Surrogate-model predictions for possibly hypothetical materials:

Calculations on Zr3Ni8Ga in R3m, No. 160 with ML-r2SCAN meta-GGA yield a daylight through a 10 nm film of 19.5 %.
Calculations on lead(II) pyrovanadate in P-1, No. 2 with ML-r2SCAN meta-GGA yield a distance to the next conduction band of 0.02 eV.
With ML-r2SCAN shifted to the HSE06 gap, we obtain for chalcopyrite BeGeN2 an estimated onset above band gap of 0.458 eV.
With ML-r2SCAN meta-GGA, we obtain for Sr4PdGe in C2/c, No. 15 a highest plasma frequency of 2.34 eV.